Machine-learning estimates for possibly hypothetical materials:

[ML-r2SCAN+rVV10] two-layer Ca₂CoO₂Cl₂ (remark: this method failed a lab check): work of separation W_sep = 0.333 J m⁻²
[ML-r2SCAN+rVV10] two-layer ScAsS₄ (remark: this method failed a lab check): work of separation W_sep = 0.239 J m⁻²
[ML-r2SCAN+rVV10] two-layer HfOTe (remark: this method failed a lab check): work of separation W_sep = 0.321 J m⁻²
[ML-r2SCAN+rVV10] bilayer InV (remark: this method failed a lab check): work of separation W_sep = 0.397 J m⁻²
[ML-r2SCAN+rVV10] bilayer AuAgI4 (remark: this method failed a lab check): work of separation W_sep = 0.264 J m⁻²
[ML-r2SCAN+rVV10] two-layer GaTe (remark: this method failed a lab check): work of separation W_sep = 0.232 J m⁻²
[ML-r2SCAN+rVV10] two-layer CoTe (remark: this method failed a lab check): work of separation W_sep = 0.368 J m⁻²
[ML-r2SCAN+rVV10] two-layer TaSe₄Cl (remark: this method failed a lab check): work of separation W_sep = 0.282 J m⁻²